# Values estimated by a neural network

Q: What does ML-r2SCAN+rVV10 give for bilayer NiSO3 (remark: this method failed a lab check)?
A: The work of separation is 0.326 J/m².

Task: estimate the ML-r2SCAN+rVV10 result for BL Mg₃Ge₂O₅(OH)₄ (SG #185) (remark: this method failed a lab check).
Answer: work of separation 0.348 J/m²

Task: estimate the ML-r2SCAN+rVV10 result for BL ZrTiS₄ (remark: this method failed a lab check).
Answer: work of separation 0.296 J/m²

Q: What does ML-r2SCAN+rVV10 give for BL PdTi₂ (remark: this method failed a lab check)?
A: The work of separation is 0.397 J/m².

Task: estimate the ML-r2SCAN+rVV10 result for BL CoSb₂O₃I₂ (remark: this method failed a lab check).
Answer: work of separation 0.248 J/m²

Task: estimate the ML-r2SCAN+rVV10 result for bilayer AlGeTe3 (remark: this method failed a lab check).
Answer: work of separation 0.249 J/m²

Task: estimate the ML-r2SCAN+rVV10 result for BL GaGeTe (remark: this method failed a lab check).
Answer: work of separation 0.251 J/m²

Q: What does ML-r2SCAN+rVV10 give for BL VAgAs₂Se₆ (remark: this method failed a lab check)?
A: The work of separation is 0.306 J/m².

Q: What does ML-r2SCAN+rVV10 give for bilayer MoCu2Se4 (remark: this method failed a lab check)?
A: The work of separation is 0.316 J/m².

Task: estimate the ML-r2SCAN+rVV10 result for BL CrSnTe₃ (remark: this method failed a lab check).
Answer: work of separation 0.327 J/m²

Q: What does ML-r2SCAN+rVV10 give for bilayer LiC3NH4I (remark: this method failed a lab check)?
A: The work of separation is 0.226 J/m².

Task: estimate the ML-r2SCAN+rVV10 result for BL V₂AgS₄ (remark: this method failed a lab check).
Answer: work of separation 0.438 J/m²

Q: What does ML-r2SCAN+rVV10 give for BL BiO(OLi) (remark: this method failed a lab check)?
A: The work of separation is 0.350 J/m².

Task: estimate the ML-r2SCAN+rVV10 result for BL TlSb₂S₄Cl (remark: this method failed a lab check).
Answer: work of separation 0.377 J/m²

Task: estimate the ML-r2SCAN+rVV10 result for BL V₂NiSe₄ (remark: this method failed a lab check).
Answer: work of separation 0.375 J/m²

Task: estimate the ML-r2SCAN+rVV10 result for BL NbTe₂Cl₂ (remark: this method failed a lab check).
Answer: work of separation 0.247 J/m²